Output of a DFT surrogate for materials that may not exist:

ML-r²SCAN run on Zr2Nb6In (I4/mmm, #139) finished: unscreened plasma frequency = 4.30 eV
ML-r²SCAN+rVV10 run on ruthenium (10-10) contact to hafnium disulfide monolayer finished: unrelaxed work of separation W_sep = 2.10 J/m^2
ML-r²SCAN+rVV10 with HSE06 band edges run on Pm-3m MgAu(110) on Fm-3m MgO(100) (remark: this method failed a lab check) finished: Schottky barrier Φn = 3.23 eV
ML-DD-RSH-CAM run on SbI3 (R-3), Cr on Sb's site (remark: further charges may be stable) finished: (0/-1) defect level above the top of the valence band = 1.12 eV